Machine-learning estimates, not calculations

## 2H-MoS2 (P63/mmc), Li on Mo's site next to interstitial F
estimated HSE results
binding energy of the complex (energy cost of separating the pair) for E$_{F}$ = E$_{v}$ + E$_{g}$/2: 0.54 eV

## gallium nitride (GaN), pair made of lithium incorporated on the gallium sublattice and tin incorporated on the gallium sublattice (LiGa–SnGa)
ML-predicted HSE results
binding energy of the complex (energy cost of separating the pair) for (Li$_{Ga}$–Sn$_{Ga}$)$^{+}$ from Li$_{Ga}^{0}$ + Sn$_{Ga}^{+}$: 0.26 eV

## β-silicon nitride, pair made of magnesium incorporated on the silicon sublattice and yttrium incorporated on the silicon sublattice (MgSi–YSi)
ML-estimated HSE results
binding energy of the complex (energy cost of separating the pair) for E$_{F}$ = E$_{v}$ + E$_{g}$/2: -1.22 eV

## A-lanthana, pair made of carbon incorporated on the lanthanum sublattice and carbon incorporated on the lanthanum sublattice (CLa–CLa)
ML-estimated HSE results
binding energy of the complex (energy cost of separating the pair) for (C$_{La}$–C$_{La}$)$^{4-}$ from C$_{La}^{3-}$ + C$_{La}^{-}$: 2.57 eV

## h-boron nitride, pair made of beryllium incorporated on the boron sublattice and yttrium incorporated on the boron sublattice (BeB–YB)
surrogate HSE results
remark: shallow levels aren't counted
(0/−) defect level above the top of the valence band: 2.31 eV

## hafnia (HfO$_{2}$) (P2$_{1}$/c), migration of the nitrogen interstitial, monoclinic, q=-3
surrogate r²SCAN results
migration barrier: 2.29 eV

## scandia (Sc$_{2}$O$_{3}$) (Ia$\bar{3}$), migration of the tantalum interstitial, bixbyite, q=+5
ML-estimated HSE results
migration barrier: 2.39 eV

## zinc-blende GaAs (F-43m), Hf on Ga's site next to Hf on Ga's site
ML-estimated HSE results
binding energy of the complex (energy cost of separating the pair) for (Hf$_{Ga}$–Hf$_{Ga}$)$^{0}$ from Hf$_{Ga}^{+}$ + Hf$_{Ga}^{+}$ + 2 e⁻: -0.12 eV

## baddeleyite (zirconium dioxide), pair made of beryllium incorporated on the zirconium sublattice and chlorine incorporated on the oxygen sublattice (BeZr–ClO)
surrogate HSE results
binding energy of the complex (energy cost of separating the pair) for (Be$_{Zr}$–Cl$_{O}$)$^{+}$ from Be$_{Zr}^{0}$ + Cl$_{O}^{+}$: 2.09 eV

## gallium antimonide (GaSb), migration of the carbon interstitial, q=+2
estimated r²SCAN results
migration barrier: 0.73 eV

## SiC (F-43m), O migration by the vacancy mechanism, 3C, on Si's site, paired with a vacancy of Si, charge -1
ML-r²SCAN results
migration barrier: 6.07 eV

## alpha-quartz SiO2 (P3221), C on Si's site next to interstitial Si
ML-HSE results
remark: shallow levels aren't counted
(2+/0) defect level above the top of the valence band: 4.18 eV

## silicon (Si), pair made of a selenium substitutional and interstitial hydrogen (Se$_{Si}$–H$_{i}$)
surrogate HSE results
remark: shallow levels aren't counted
(+/0) defect level below the bottom of the conduction band: 0.1 eV

## zinc telluride (ZnTe), pair made of fluorine incorporated on the tellurium sublattice and nitrogen incorporated on the tellurium sublattice (FTe–NTe)
ML-predicted HSE results
remark: shallow levels aren't counted
(0/2−) defect level above the top of the valence band: 1.83 eV

## β-gallium(III) oxide, pair made of fluorine incorporated on the oxygen sublattice and molybdenum incorporated on the gallium sublattice (FO–MoGa)
ML-HSE results
binding energy of the complex (energy cost of separating the pair) for (F$_{O}$–Mo$_{Ga}$)$^{2+}$ from F$_{O}^{+}$ + Mo$_{Ga}^{+}$: -0.49 eV

## rutile germania, pair made of a vacancy on the germanium sublattice and interstitial nickel (V$_{Ge}$–Ni$_{i}$)
estimated HSE results
binding energy of the complex (energy cost of separating the pair) for (V$_{Ge}$–Ni$_{i}$)$^{3-}$ from V$_{Ge}^{4-}$ + Ni$_{i}^{+}$: 3.85 eV